Estimated by a model fitted to DFT

| Compound | Space group | System | Theory | Remark | Result |
|---|---|---|---|---|---|
| c-boron nitride | - | zinc dopant on a boron site complexed with an indium dopant on a boron site | ML-HSE06 | - | binding energy (positive if they attract) (between neutral defects) 0.26 eV |
| 4H-silicon carbide | P6$_3$mc | substitutional zinc on the carbon site neighboring substitutional vanadium on the silicon site | ML-HSE06 | shallow levels aren't counted | transition level above valence band (+1/0) 0.73 eV |